Sr8Ga2N (space group No. 12) by ML-r2SCAN+rVV10 -> bulk modulus K 20.6 GPa
PrTmS3(001) surface (space group No. 11) by ML-r²SCAN (remark: 4f levels left out) -> VBM depth below vacuum 5.87 eV